Estimates, from a fitted model

Columns: ML-estimated melting temperature [kelvins]; ML-estimated total thermal conductivity [W/(m K)]; ML-estimated Knoop hardness [gigapascals]; ML-estimated formation energy [eV/atom]; ML-estimated characteristic Debye temperature [K]
CoBr₃ (cobalt(III) bromide) (P6₃/mcm, #193) = 499, 1.28, 1.26, -0.59, 142
YB = 1971, 30.0, 6.2, -0.55, 434
K3Al3CoO7 = 1628, 2.77, 5.3, -2.65, 432
Pd₃HgO₇ = 1175, 4.70, 6.6, -0.48, 296
GeH11C4Cl = 264, 2.23, 1.05, -0.17, 232
Cs3BeI5 = 768, 0.471, 0.54, -1.48, 102
HfCuAgS₃ = 1253, 0.63, 2.12, -1.00, 216
Hf₀.₉₅Lu₀.₀₅ = 2310, 20.4, 2.16, -0.07, 235
Tl₃Sn₆SeO₅ = 871, 1.07, 1.49, -0.98, 162
GdCo = 1307, 12.8, 2.48, -0.17, 233
Rb₃LaH₆ = 886, 1.81, 1.57, -0.39, 219
FePIr = 1530, 5.8, 9.1, -0.49, 323
Gd₀.₉₅Eu₀.₀₅S₁.₀₁O₀.₀₁₅ = 2484, 11.1, 4.32, -2.31, 269
TmNiS₃ = 1456, 2.29, 3.83, -1.35, 316
RbHf₃Ge₂ = 1825, 8.7, 5.7, -0.54, 219
N4Os = 838, 34.1, 12.6, 0.57, 396
Eu₂S₃ = 1834, 1.92, 2.93, -2.18, 264
Ba3MoO6 (Fm-3m) = 1946, 1.32, 4.91, -2.77, 265
ZrO₅Au₂ (Cmcm, #63) = 1542, 6.6, 8.1, -1.45, 333
NiIr = 1958, 79, 1.76, 0.02, 389
Sr4Ta2O9 = 2226, 2.30, 5.8, -3.29, 371
AlH₉C₃ = 304, 3.83, 1.53, -0.14, 328
IO = 456, 2.23, 1.52, -0.22, 148
TaMn₈Nb₂H₈Rh₂ = 1271, 13.6, 6.5, -0.20, 422